AlBP2 in P-4m2, tetragonal, phosphorus antisite on the aluminum site by ML-r2SCAN with HSE06 band edges (remark: further charges may be stable) => transition level above valence band (0/-1) 1.7 eV
Ga2MoO6Sc in C2/c, monoclinic by ML-r2SCAN meta-GGA => shear modulus 67 GPa
C4MoTa3 in Pm-3m, cubic by ML-r2SCAN meta-GGA => plasma frequency 7.4 eV
lithium stannate in Immm, orthorhombic by ML-HSE06 hybrid DFT => predicted band gap 4.7 eV
B4Ca4N21Ti21 in P6/mmm, hexagonal, (20-21) surface plane by an ML model of the study of adsorption in HSE06 (starting from r2SCAN's structures) => adsorption energy of Cl by HSE06 -2.7 eV
LaTl2 in P6/mmm by ML-r2SCAN meta-GGA => predicted band gap 0.0 eV
MgNi6Y12 in Im-3, cubic by ML-r2SCAN+rVV10 => bulk modulus 56 GPa
MgRh2IrB in P4/mmm, (100) surface by ML-r2SCAN meta-GGA => work function 4.6 eV
OsV7N4 in P-3m1 by ML-r2SCAN meta-GGA => predicted band gap 0.0 eV
trigonal Mg4Ta2O9(0001) contacted by hexagonal Pd2Si(0001) by ML-r2SCAN+rVV10 with HSE06 band edges (remark: this method failed a lab check) => electron barrier 2.6 eV
Cs2HfLiNaS4 in P-1, triclinic, (102) surface plane by ML-r2SCAN meta-GGA => surface energy 0.2 J/m2
La3Al31Ga2Ni21 in P63/mmc, (10-13) surface by ML-r2SCAN meta-GGA => work function 4.1 eV
KNbO3/LaAl0.75Lu0.25O3, coherently strained to (001)-oriented Ba0.5Pb0.5TiO3 by an ML model of a dielectric-dependent hybrid + SOC (remark: this method failed a lab check) => hole barrier from the first layer into the second -0.2 eV
CuGa2–diamond(100) interface by ML-r2SCAN meta-GGA => interface energy 3.8 J/m²
BrSiAs in P4/nmm, (001) surface by an ML model of the study of adsorption in HSE06 (starting from r2SCAN's structures) => adsorption energy of H by HSE06 1.4 eV
BaCa3Se4 in P4/mmm, tetragonal by ML-r2SCAN+rVV10 => formation energy -2.3 eV/atom
Sr2GaGe in Amm2 by ML-r2SCAN meta-GGA => mean linear thermal expansion at 300 K 16 ppm/K
AgHf3N in C2/c, monoclinic, neutral nitrogen vacancy, N-rich by ML-r2SCAN meta-GGA => formation energy 4.5 eV
LiRb2S6Sc3 in C2/m, monoclinic by ML-r2SCAN+rVV10 => formation energy -2.0 eV/atom
LaBiB4O12 in Ama2, neutral O vacancy, O-rich by ML-r2SCAN meta-GGA => formation energy 0.3 eV
single-layer HfS2/Zn(10-10) by ML-r2SCAN+rVV10 => unrelaxed work of separation 0.4 J/m²
Sr4Zn2Si2Ge6IrRh8 in Pm by ML-r2SCAN meta-GGA => bulk modulus 106 GPa
rhombohedral Ba3As2O8(0001) contacted by cubic TiN(100) by ML-r2SCAN+rVV10 with HSE06 band edges (remark: this method failed a lab check) => electron barrier 1.0 eV
Pt(111) on top of Li3PO4(010) (lithiophosphate structure) by ML-r2SCAN+rVV10 (remark: this method failed a lab check) => work of separation 0.7 J/m²
single-layer MoTe2/Sn(101) by ML-r2SCAN+rVV10 => unrelaxed work of separation 0.4 J/m²
Sn(100) on top of Ti-terminated Ti2AlC(0001) (211 MAX structure) by ML-r2SCAN+rVV10 (remark: this method failed a lab check) => work of separation 3.4 J/m²
amorphous tin zirconium zinc oxide (Zr/(Sn+Zr+Zn) = 0.2, Zn/(Sn+Zr+Zn) = 0.15) by ML-r2SCAN+rVV10 (remark: a learned potential made the glass) => formation energy -2.1 eV/atom
amorphous Ge10As13S77 by ML-r2SCAN with HSE06's shift (remark: a learned potential made the glass; this method failed a lab check) => predicted Tauc gap 2.4 eV
CO4Tl4 in P21/m, monoclinic by ML-HSE06 hybrid DFT => predicted band gap 2.3 eV
AgSeTeY in P-1, triclinic, substitutional hafnium impurity at the yttrium site by ML-HSE06 hybrid DFT (remark: further charges may be stable) => transition level above valence band (0/-1) 1.7 eV
a-SiO2/(Y,Pb)Ox/a-HfO2 (Y:Pb = 75:25 in the interlayer) by ML-r2SCAN meta-GGA (remark: a learned potential made the glass; this method failed a lab check; the HfO2 is largely crystalline) => threshold shift -0.56 V
La0.5Bi0.5Al0.75Sc0.25O3/BaTiO3, coherently strained to (001)-oriented Sr0.5Pb0.5Ti0.75Ge0.25O3 by an ML model of a dielectric-dependent hybrid + SOC (remark: this method failed a lab check) => hole barrier from the first layer into the second 0.2 eV